Surrogate-model predictions

{"compound": "2H-WSe2", "space_group": "P63/mmc", "system": "Be on W's site next to Sb on W's site", "method": "ML-predicted HSE06", "binding energy evaluated at the conduction band's bottom [eV]": -1.11}
{"compound": "rhombohedral LaAlO3", "system": "first-neighbour pair formed by substitutional Ta on the La site and the Li_La substitutional defect", "method": "surrogate HSE06", "remark": "shallow levels aren't counted", "transition level for +3/+2 relative to the VBM [eV]": 0.03}
{"compound": "zinc-blende GaSb", "space_group": "F-43m", "system": "N_Sb-W_Ga pair", "method": "surrogate HSE06", "binding energy for E_F pinned at the conduction band's bottom [eV]": 0.58}
{"compound": "alpha-quartz SiO2", "space_group": "P3221", "system": "interstitial Cu with the P_Si substitutional defect as its nearest neighbour", "method": "ML-estimated HSE06", "remark": "shallow levels aren't counted", "ε(+3/+2) referenced to the valence band edge [eV]": 0.64}
{"compound": "monoclinic HfO2", "system": "complex of an interstitial Co atom and a vacancy on the Hf sublattice at nearest-neighbour separation", "method": "ML-predicted HSE06", "binding energy for E_F pinned at the conduction band's bottom [eV]": 1.23}
{"compound": "orthorhombic Si2N2O", "system": "B on the Si site next to Cl replacing an O atom", "method": "ML-estimated HSE06", "complex binding energy, B_Si(-1) + Cl_O(+1) → B_Si–Cl_O(0) [eV]": 2.2}
{"compound": "bixbyite In2O3", "system": "Be_In-F_i complex", "method": "ML-predicted HSE06", "binding energy associated with Be_In(0) + F_i(0) → Be_In–F_i(0) [eV]": 0.97}
{"compound": "zinc-blende AlAs", "system": "Zr on Al's site next to interstitial Mn", "method": "surrogate HSE06", "binding energy in the neutral charge state [eV]": 0.74}
{"compound": "bulk hexagonal BN", "system": "complex of La in place of one B atom and La on the B site", "method": "ML-predicted HSE06", "binding energy of the -2 complex [eV]": 0.83}
{"compound": "ZB InP", "system": "As atom occupying an In site paired with a missing P atom", "method": "ML-estimated HSE06", "complex binding energy for total charge +1 [eV]": 1.25}
{"compound": "alpha-GaN", "system": "complex of one F atom in an interstitial position and the Ta-on-Ga substitution at nearest-neighbour separation", "method": "ML-predicted HSE06", "binding energy, neutral complex from neutral partners [eV]": 3.3}
{"compound": "C", "space_group": "Fd-3m", "system": "extra Na atom between lattice sites as a nearest neighbour of substitutional P on the C site", "method": "ML-HSE06", "remark": "shallow levels aren't counted", "transition level above valence band (0/-1) [eV]": 4.95}